Crystal  Symmetry  Method  Valence-band spin splitting [meV]
strontium metaphosphate  No. 12  ML-r²SCAN + spin-orbit coupling  0.00
C20H26Cl4Au2N8Np4  No. 2  ML-r²SCAN + spin-orbit coupling  0.00
LiYSe2O8  P3m1  ML-r²SCAN + spin-orbit coupling  0.01
Cd2H13C15O8F  No. 14  ML-r²SCAN + spin-orbit coupling  0.00
C9 Cs2 Hg1 Se9  No. 17  ML-r²SCAN + spin-orbit coupling  6.34
ordered Sr2ZnGeTe3.75Se1.25  No. 12  ML-r²SCAN + spin-orbit coupling  0.00
C2H8CdCl2O4S2  No. 31  ML-r²SCAN + spin-orbit coupling  0.18
H16 Se18  No. 14  ML-r²SCAN + spin-orbit coupling  0.00
C7H8Sb2S  No. 14  ML-r²SCAN + spin-orbit coupling  0.00
Al1 Ge1 Li1 Te4  No. 82  ML-r²SCAN + spin-orbit coupling  9.05
C10H12Cl2O2Te  P1  ML-r²SCAN + spin-orbit coupling  4.25
ordered Cs1.5K0.5CuTe  No. 6  ML-r²SCAN + spin-orbit coupling  2.69
Cl4 F1 H3 K8  No. 166  ML-r²SCAN + spin-orbit coupling  0.00
Rb3NiBr5  Cmcm  ML-r²SCAN + spin-orbit coupling  0.00
C12H8ILiO2  Fdd2  ML-r²SCAN + spin-orbit coupling  0.12
barium amide  No. 141  ML-r²SCAN + spin-orbit coupling  0.00